Neural-network predictions for real and hypothetical materials.

[ML-r²SCAN] Ti5ZnZr3 (P-62m): rigidity modulus = 48 GPa
[ML-r2SCAN+U] NbTi2Fe3Ba3O14 (P321): compression modulus = 96 GPa
[ML-r2SCAN+rVV10 with HSE06 band edges] I-42m Cu2ZnGeS4(110) on I4/mcm Ba3TiS5(001): barrier height for holes going from Cu2ZnGeS4 to Ba3TiS5 = -0.3 eV
[ML-HSE06] VInCaO5 (R3m): estimated band gap = 4.2 eV
[ML-r2SCAN+rVV10] amorphous Ga51Ti38Ta11 oxide (remark: a learned potential made the glass): ρ = 5.1 g/cm^3
[ML-r²SCAN] HgRbF2 (Pm): effective mass of holes = 1.9 m_e
[ML-RPBE] Ru7TiO16 (Immm), (100) surface: CO adsorption energy (RPBE) = -1.2 eV
[ML-r²SCAN] Sn2Pt (Pnnm): estimated band gap = 0.0 eV